Estimated by a model fitted to DFT

Task: estimate the surrogate r2SCAN+rVV10 result for Ag2GeS3(100)/SrNiF6(10-10).
Answer: work of separation per unit area 0.42 J/m²

Q: What does surrogate r2SCAN+rVV10 give for R-3 Pd20Te7(01-12) on Pm-3m ScPt3(100)?
A: The work of separation per unit area is 3.23 J/m².

Q: What does surrogate r2SCAN+rVV10 give for PdGe(101)/Pd7Se4(010)?
A: The work of separation per unit area is 2.31 J/m².

Task: estimate the surrogate r2SCAN+rVV10 result for FeNi(001)/ScAlO3(100) (remark: this method failed a lab check: work of separation).
Answer: work of separation per unit area 2.5 J/m²

Q: What does surrogate r2SCAN+rVV10 give for Pnma BaCu2Se2(100) on I4/mmm K2UO4(001)?
A: The work of separation per unit area is 0.72 J/m².

Q: What does surrogate r2SCAN+rVV10 give for Nb(110) on NbSi2(0001) (C40 structure) (remark: this method has passed no lab check, and failed one on pairs that react)?
A: The interface separation energy is 4.57 J/m².

Q: What does surrogate r2SCAN+rVV10 give for P4132 Nb3Al2C(110) on Pm-3m FeNi3(110)?
A: The work of separation per unit area is 3.97 J/m².

Task: estimate the surrogate r2SCAN+rVV10 result for CrB(010)/Li3PO4(100) (remark: this method failed a lab check: work of separation).
Answer: work of separation per unit area 0.88 J/m²